According to an ML model of a dielectric-dependent hybrid with spin–orbit coupling, Sr0.5Pb0.5Zr0.25Ti0.75O3/La0.5Y0.5Sc0.5In0.5O3 on LaInO3(001) (remark: this method failed a lab check) has a valence band offset (Sr0.5Pb0.5Zr0.25Ti0.75O3 relative to La0.5Y0.5Sc0.5In0.5O3) of 0.84 eV.
At the ML model of a dielectric-dependent hybrid with spin–orbit coupling level, AgNbO3/KTa0.5Nb0.5O3 on Ba0.5Pb0.5TiO3(001) (remark: this method failed a lab check) shows a valence band offset (AgNbO3 relative to KTa0.5Nb0.5O3) of 0.78 eV.
According to an ML model of a dielectric-dependent hybrid with spin–orbit coupling, PbHfO3/SrZr0.75Hf0.25O3 on Ba0.5Pb0.5ZrO3(001) (remark: this method failed a lab check) has a valence band offset (PbHfO3 relative to SrZr0.75Hf0.25O3) of 1.14 eV.
At the ML model of a dielectric-dependent hybrid with spin–orbit coupling level, the SrZrxGe1−xO3 (x = 0.25)/BaxPb1−xTiO3 (x = 0.5) interface on BaHf0.75Ge0.25O3(001) (remark: this method failed a lab check) shows a valence band offset (SrZr0.25Ge0.75O3 relative to Ba0.5Pb0.5TiO3) of -0.60 eV.
According to an ML model of a dielectric-dependent hybrid with spin–orbit coupling, the β-AlInxGa1−xO3 (x = 0.5)/β-(AlxGa1−x)2O3 (x = 0.25) interface on β-Al0.75Ga1.25O3(010) (remark: this method failed a lab check) has a valence band offset (β-AlIn0.5Ga0.5O3 relative to β-Al0.5Ga1.5O3) of -0.06 eV.
According to an ML model of a dielectric-dependent hybrid with spin–orbit coupling, the YInO3/PbTiO3 interface on BaTiO3(001) (remark: this method failed a lab check) has a valence band offset (YInO3 relative to PbTiO3) of -1.01 eV.
According to an ML model of a dielectric-dependent hybrid with spin–orbit coupling, the PbHfO3/NaTaO3 interface on AgNbO3(001) (remark: this method failed a lab check) has a valence band offset (PbHfO3 relative to NaTaO3) of 1.08 eV.
According to an ML model of a dielectric-dependent hybrid with spin–orbit coupling, Sr0.5Pb0.5SnO3/LaScO3 on PbGeO3(001) (remark: this method failed a lab check) has a valence band offset (Sr0.5Pb0.5SnO3 relative to LaScO3) of 0.56 eV.